Estimates from a network trained on simulations for possibly hypothetical materials (not first-principles results)

B2(H2TiO3)(TiO4)·H2O (Cmc21) / ML-HSE06 / ε_∞ 3.32
Rb4FeCrO8 (I41/a) / ML-r2SCAN / hole effective mass m_p* 18.2 m_0
Nb2Ta2NaLi3O12 (Pn-3) / ML-HSE06 (remark: without LO-TO splitting) / highest phonon wavenumber at q = 0 (without LO–TO splitting) 933 cm⁻¹
In0.125Ga0.875P/GaP on GaAs(001) / ML-HSE06 + SOC (remark: this method failed a lab check) / valence band offset ΔE_v (positive if lower in the second layer) -0.04 eV
MoAl2ScO6 (Cm), (010) surface plane, from the bulk band edges / ML-r²SCAN+U / VBM depth below vacuum 5.40 eV
Bi2InK3Te3S3 (Cc) / ML-r2SCAN (remark: without LO-TO splitting) / highest phonon wavenumber at q = 0 (without LO–TO splitting) 289 cm⁻¹
Tl2Ba3As4 (C2/c) / ML-r²SCAN+rVV10 / bulk modulus K 38.2 GPa
amorphous As30Si7S63 / ML-r²SCAN+D3 (remark: a learned potential made the glass) / formation energy per atom (ΔE_f) -0.18 eV/atom
NiCaSr (P-62m) / ML-r2SCAN / predicted E_g 0.00 eV
Ru2NbTi (Pm-3m), (210) surface plane / an ML model of the study of adsorption in HSE06 (starting from r²SCAN's structures) / energy of adsorption of NH3 from the Heyd–Scuseria–Ernzerhof (HSE06) functional -1.18 eV
interface between VH2 and c-BN (110) / ML-r²SCAN with HSE06 band edges (remark: this method failed a lab check) / n-SBH 3.04 eV
a-Hf0.63Ca0.28Ti0.09O1.72 / ML-r2SCAN (remark: a learned potential made the glass) / static relative permittivity 17.6
film of C2/c LiTa3O8 (110) on P21/c Ca3WO6 (001) / ML-r²SCAN+rVV10 (remark: this method failed a lab check) / work of separation 1.78 J/m²
CdZn3Si4P8 (I-42d), (001) surface plane, from the bulk band edges / ML-HSE06 / VBM depth below vacuum 5.89 eV
I4/mmm In (101) contact on R-3 ZnSnF6 (01-12) / ML-r²SCAN+rVV10 with HSE06 band edges (remark: this method failed a lab check) / n-SBH 0.01 eV
Mg6Ir (Cmcm), (130) surface / ML-r2SCAN / work function Φ 3.56 eV